A fitted model's guesses for possibly hypothetical materials:

ML-DFT (r2SCAN) gives rhombohedral TlGa3(BO3)4 (space group R-3c) a mean κ_lat at room temperature with no phonon–isotope scattering (r2SCAN phonon BTE) of 6.9 W/(m·K).